Estimates, from a fitted model

For each compound: ML-estimated ionisation energy [electronvolts]; ML-estimated band-gap energy [eV]
CaCuSeF: 4.80 2.92
SnH₅CI₁.₇₁Br₁.₂₉N₂: 5.76 1.85
orthorhombic AgBS₂ (Pnma): 6.35 3.21